Compound, Symmetry, Method, ρλ along the worst axis [×10⁻¹⁶ Ω m²]
FeRh4Ga3, Pmmm, ML-r²SCAN, 33.2
FeIrZn, No. 63, ML-r²SCAN, 23.4
Sr₃Ti₂NpN₆, No. 12, ML-r²SCAN, 152
La₂Pd₂Y, No. 15, ML-r²SCAN, 28.3
TaNi₁₁Au₄, No. 5, ML-r²SCAN, 19.9
Mg3ZrIn2, Pmc21, ML-r²SCAN, 35.4
YbRh6La4, P-6m2, ML-r²SCAN, 33.3
Y₄IrTe, No. 62, ML-r²SCAN, 80